Rough figures, taken from calculations and perturbed at random.

For reference, the approximate HSE transition level below conduction band (+1/0) for F on O's site next to interstitial F in InGaZnO4 (P2/m, an ordered alloy) is about 2.87 eV.
For the transition level below conduction band (+1/0) of fluorine substituting for oxygen neighboring magnesium substituting for scandium in cubic scandium(III) oxide, approximate HSE yields about 5.20 eV.
The approximate HSE value of the transition level below conduction band (-3/-4) for phosphorus substituting for silicon neighboring titanium substituting for silicon in β-trisilicon tetranitride (P63/m) (remark: some electrons of P_Si–Ti_Si(-3) may be the host's own; some electrons of P_Si–Ti_Si(-4) may be the host's own; P_Si–Ti_Si(-4) may not be converged) is about 0.2 eV.
Evaluating the transition level below conduction band (+3/+1) for a missing oxygen atom neighboring interstitial hydrogen in zircon (ZrSiO4) (remark: the atom fills the vacancy) with approximate HSE gives 4.13 eV.
With exchange and correlation described by approximate HSE, the transition level below conduction band (+1/0) for zinc substituting for aluminum neighboring zinc substituting for aluminum in α-aluminium oxide (R-3c) is about 7.79 eV.
The approximate HSE functional places the transition level below conduction band (-1/-2) for a missing tungsten atom neighboring interstitial hydrogen in 2H-tungsten(IV) selenide at about 0.4 eV.
For the transition level below conduction band (-1/-2) for carbon substituting for oxygen neighboring magnesium substituting for gallium in beta-gallia, the approximate HSE value is about 0.49 eV.
For the transition level below conduction band (0/-1) of aluminum substituting for hafnium neighboring titanium substituting for hafnium in ordered Hf0.5Zr0.5O2 (Pc, an ordered alloy) (remark: Al_Hf–Ti_Hf can rearrange into a lower defect), approximate HSE yields 4.38 eV.
For boron substituting for gallium neighboring carbon substituting for gallium in GaN (gallium mononitride), approximate HSE gives the transition level below conduction band (+2/+1) as about 2.4 eV.
The approximate HSE number for the transition level below conduction band (-3/-4) of Ge vacancy in rutile GeO2 (P42/mnm) (remark: v_Ge(-4) may not be converged; v_Ge can rearrange into a lower defect) is 1.95 eV.
Question: For silicon substituting for zirconium neighboring titanium substituting for zirconium in baddeleyite (zirconium oxide), what is the transition level below conduction band (+1/0) in approximate HSE? Answer: about 4.6 eV.
